Sr<sub>2</sub>Ru<sub>2</sub>CP<sub>2</sub> (space group No. 12); ML-r2SCAN; elastic constant C<sub>13</sub>: 51 GPa